Surrogate-model predictions

When RbO(011) covered by TiAl3(112) is calculated with ML-estimated r²SCAN+rVV10 (remark: this method failed a lab check: work of separation), the interface separation energy is 0.38 J/m².

When CoSn(10-10) covered by Cu3Ge(001) is calculated with ML-estimated r²SCAN+rVV10, the interface separation energy is 3.04 J/m².